Output of a DFT surrogate for materials that may not exist

| Compound | Space group | Functional | Vibrational contribution to the free energy at 1000 K [meV atom⁻¹] |
|---|---|---|---|
| C4H7ON | P-1, No. 2 | ML-r2SCAN+rVV10 | 44 |
| Sb3S2 | Aem2, No. 39 | ML-r2SCAN meta-GGA | -471 |
| TaW2As | P4/nmm, No. 129 | ML-r2SCAN meta-GGA | -400 |
| Cs3Ir2Br9 | P1, No. 1 | ML-r2SCAN+rVV10 | -528 |
| Tl3InHg2Se2Cl4 | P-1 | ML-r2SCAN meta-GGA | -579 |
| KCa6V4O17 | C2/m, No. 12 | ML-r2SCAN+U | -238 |
| ScAsS4 | P-1, No. 2 | ML-r2SCAN+rVV10 | -327 |
| Sr4MgMn2Sn2O11 | Cc, No. 9 | ML-r2SCAN+U | -269 |
| TmCu6SiGe5 | C222, No. 21 | ML-r2SCAN meta-GGA | -410 |
| Ho2O2Se | P-3m1, No. 164 | ML-r2SCAN meta-GGA | -309 |
| Na4Al3Hf3O12I | P-43n, No. 218 | ML-r2SCAN meta-GGA | -240 |
| BaIn2SiS6 | P-42m | ML-r2SCAN meta-GGA | -373 |
| Sr3BaRhO6 | R-3c | ML-r2SCAN meta-GGA | -297 |
| Sc3NSe3 | Pnma, No. 62 | ML-r2SCAN meta-GGA | -338 |
| La2Ga7Fe2Co6B5 | I-4m2, No. 119 | ML-r2SCAN meta-GGA | -294 |
| Rb2Ag2HfS4 | C222 | ML-r2SCAN+rVV10 | -466 |